Values estimated by a neural network for materials that may not exist (not simulated directly):

formula  space group  case  functional  remark  result
Ni₄Ti₂HfP₄  Pm  -  ML-r2SCAN  -  bulk modulus K 178 GPa
Na₂S₃  Cmc2₁  Li-on-S substitution  an ML model of the study of a defect (r2SCAN, against HSE06's band edges, with one trapped carrier's self-interaction removed)  further charges may be stable  ΔH_f of the defect at E_F = E_VBM + E_g/2 in its most favorable growth limit 1.4 eV
CdNi₂Fr₃F₉  P3̄m1  -  ML-HSE06  -  estimated band gap 5.8 eV
amorphous In49Sn37Al14 oxide  -  -  ML-r2SCAN  a learned potential made the glass  static relative permittivity 15
film of RhGa on Si(001)  -  -  ML-r2SCAN with HSE06 band edges  this method failed a lab check  electron Schottky barrier 0.6 eV
Pt₄Ni₃In₂Zn₄Sr  Cmm2  -  ML-PBEsol  -  electron-phonon resistivity at 300 K 18 micro-ohm cm
C₁₆H₂₀N₈O₈Mg  P1̄  -  ML-r2SCAN+rVV10  -  conduction-band effective mass 8 m0
non-crystalline Sb₀.₆₆Te₀.₃₄  -  -  ML-r2SCAN+rVV10  a learned potential made the glass  material density 6.1 g cm⁻³
β-AlIn0.25Ga0.75O3/β-Al1.5In0.5O3 on β-Al0.5In0.5GaO3(−201)  -  -  an ML model of a dielectric-dependent hybrid + SOC  this method failed a lab check  band offset VBM(β-AlIn₀.₂₅Ga₀.₇₅O₃) − VBM(β-Al₁.₅In₀.₅O₃) 0.1 eV
Ba0.5Ca0.5Zr0.75Sn0.25O3/BaZr0.25Ti0.75O3 on LaAl0.25Sc0.75O3(001)  -  -  an ML model of a dielectric-dependent hybrid + SOC  this method failed a lab check  band offset CBM(BaZr₀.₂₅Ti₀.₇₅O₃) − CBM(Ba₀.₅Ca₀.₅Zr₀.₇₅Sn₀.₂₅O₃) -2.1 eV
monoclinic MoO₂(101̄)/Zn₂PN₃(100) interface  -  -  ML-r2SCAN+rVV10 with HSE06 band edges  this method failed a lab check  electron Schottky barrier 3.2 eV
Ca₈RbC₄Se₈  P3m1  -  ML-r2SCAN  -  E_form -1.6 eV atom⁻¹
A15 W  -  dilute Mn solute  ML-r2SCAN  -  ΔH_sol (elemental solute reference) 0.5 eV
MgO(100)/AlF₃(101̄4) junction  -  -  ML-r2SCAN+rVV10  this method failed a lab check  ideal work of separation 0.8 J/m2
Tm2S3  Ia-3  at 300 K  ML-r2SCAN  -  phonon thermal conductivity of the isotopically pure crystal 6 W m⁻¹ K⁻¹
Pt₆MgLi (331) surface  Fm3̄m  -  ML-r2SCAN  -  E_surf 1.8 J/m2
Na2Sr5Li2Mg5F24  P1  -  ML-r2SCAN  -  conduction-band effective mass 0.6 m0
RhAu₅Lu₆  Cmmm  -  ML-r2SCAN  -  modulus of rigidity 39 GPa
UNi4As2  P42/mnm  (100) surface  ML-PBEsol  -  E_vac − E_F 4.0 eV
Cs4HfTe4  C2  -  ML-r2SCAN+rVV10 and HSE06  -  static relative permittivity 7
Al₂Mn₂RaF₁₂  R3m  -  ML-HSE06  -  estimated band gap 5.8 eV
Sb2ZrWO8  Cmmm  -  ML-r2SCAN+U  without LO-TO splitting  highest phonon wavenumber at q = 0 (without LO–TO splitting) 839 cm-1
cubic GaN(110)/TbVO₄(110) heterointerface  -  -  ML-r2SCAN+rVV10 with HSE06 band edges  4f levels left out  band offset VBM(GaN) − VBM(TbVO₄) 2.3 eV
AlHgSbSe (112̄0) surface  R3m  -  ML-r2SCAN+rVV10  -  ionisation energy 5.2 eV